Estimated by a model fitted to DFT

1. I41/amd Mo2N(001) with a Pm-3m LiTl(100) overlayer: estimated r2SCAN+rVV10 work of separation W_sep 1.8 J/m2
2. Al-ended Ti2AlN(0001)–CuAu(101) interface: estimated r2SCAN+rVV10 (remark: this method has passed no lab check, and failed one on pairs that react) work of separation W_sep 3.1 J/m2
3. I-42d MgGeP2(001) with an Im-3m Ta(111) overlayer: estimated r2SCAN+rVV10 (remark: this method failed a lab check: work of separation) work of separation W_sep 3.9 J/m2
4. Fm-3m Pd(111) with a Pnma MoGe2(001) overlayer: estimated r2SCAN+rVV10 work of separation W_sep 3.8 J/m2
5. I41/amd Sn(110) on Fm-3m Cu(110): estimated r2SCAN+rVV10 work of separation W_sep 2.3 J/m2
6. ZnF2(100)–TiAl(101) interface: estimated r2SCAN+rVV10 (remark: this method has passed no lab check, and failed one on pairs that react) work of separation W_sep 2.1 J/m2
7. P-6m2 ZrTe(10-10) with a C2/m CuAl(10-1) overlayer: estimated r2SCAN+rVV10 work of separation W_sep 0.9 J/m2
8. Pnma PbBr2(001) with a P4/nmm NdOBr(001) overlayer: estimated r2SCAN+rVV10 work of separation W_sep 0.2 J/m2
9. R-3m Bi2Te3(0001) with an I4/mmm MoSi2(101) overlayer: estimated r2SCAN+rVV10 (remark: this method failed a lab check: work of separation) work of separation W_sep 0.6 J/m2
10. Pbcm PbO(100) with an Im-3m Nb(110) overlayer: estimated r2SCAN+rVV10 (remark: this method failed a lab check: work of separation) work of separation W_sep 0.9 J/m2
11. Fm-3m Rb2Te(110) with a Fd-3m ZrW2(110) overlayer: estimated r2SCAN+rVV10 (remark: this method failed a lab check: work of separation) work of separation W_sep 1 J/m2
12. C2/c Ta6S(100) on Fd-3m Y2Ti2O7(110): estimated r2SCAN+rVV10 (remark: this method failed a lab check: work of separation) work of separation W_sep 1.5 J/m2
13. Fd-3m Y2Ti2O7(100) with an Im-3m Li(100) overlayer: estimated r2SCAN+rVV10 (remark: this method failed a lab check: work of separation) work of separation W_sep 1.7 J/m2
14. P4/mmm FePt(101) on C2/c ZnSiO3(100): estimated r2SCAN+rVV10 (remark: this method failed a lab check: work of separation) work of separation W_sep 1.1 J/m2
15. R-3m Bi2Te2S(0001) with a Fd-3m ZnAl2S4(111) overlayer: estimated r2SCAN+rVV10 work of separation W_sep 0.5 J/m2
16. Amm2 La4O4Se3(100) with a Cmcm Nb2B3(010) overlayer: estimated r2SCAN+rVV10 (remark: this method failed a lab check: work of separation) work of separation W_sep 1.6 J/m2